Estimates, from a fitted model

Table. ML-estimated room-temperature thermal conductivity [W/(m K)].
Zr0.65Ti0.35CoSb, 12
KSmTe2, 1.8
Si2Pd, 29
Fe5P4, 6.2
K3Na2La3Sb2Te10, 0.58
Ba0.7Hg0.3Se, 0.66
K2Tl2SiSb4, 0.78
Cu3NbS3.5Se0.5, 2.8
CsAg4Se3, 0.26
Mn3Sn2Te6, 1.2
Cs2AgLuBr6, 0.38
Si3Pd, 18
Cr3Ag3B4Pb4S16, 0.74
LaHSi2O6, 2.5
CaSr2Bi2, 1.2
InSiSe3, 1.3
LaZnSe3Ag (space group Cmcm, No. 63), 0.77
ZrP2O6F2 (space group P21, No. 4), 3.9
Nb3C, 22
Yb0.02Sc0.98BO3, 20
germanium carbide, 536
Sb2Te2.44Se0.56, 1.0
NaPO2, 3.1
Mg4Zr3O10, 5.4
Cd(Ga15Se23)2, 1.9
EuCo4Au, 15
Tm0.001Zn1.3Mo0.699O4, 2.9
Sr3SbAs, 1.2
Ag3SBr0.66I0.34 (space group Pm-3m), 0.26
Co3H7, 21
Y5Co0.6Ni1.4Sb (space group I4/mcm, No. 140), 1.1
NaZnCl3, 1.0